{"formula": "Ge/Al0.5625Ga0.4375As0.8125P0.1875 heterojunction grown on AlAs0.875Sb0.125(110)", "xc": "ML-HSE06 + spin-orbit coupling", "remark": "this method failed a lab check", "VBO (Ge − Al0.5625Ga0.4375As0.8125P0.1875) [eV]": 1.0}
{"formula": "InGaSb (43.75% In)/In0.8125Ga0.1875As0.875Sb0.125 heterojunction grown on GaSb(110)", "xc": "ML-HSE06 + spin-orbit coupling", "remark": "this method failed a lab check", "VBO (In0.4375Ga0.5625Sb − In0.8125Ga0.1875As0.875Sb0.125) [eV]": 0.6}
{"formula": "InAlAs (87.5% In)/InAlAs (12.5% In) heterojunction grown on GaSb(001)", "xc": "ML-HSE06 + spin-orbit coupling", "remark": "this method failed a lab check", "VBO (In0.875Al0.125As − In0.125Al0.875As) [eV]": 0.1}
{"formula": "InAlAs (12.5% In)/InAsP (75% P) heterojunction grown on InAs(001)", "xc": "ML-HSE06 + spin-orbit coupling", "remark": "this method failed a lab check", "VBO (In0.125Al0.875As − InAs0.25P0.75) [eV]": 0.0}